Crystal; Space group; Method; Estimated band gap [eV]
C2BeSc; Amm2, orthorhombic; ML-r2SCAN; 0.00